CrAu6In5 (space group Cmmm, No. 65) / ML-r2SCAN / net magnetization: 0.001 μB/atom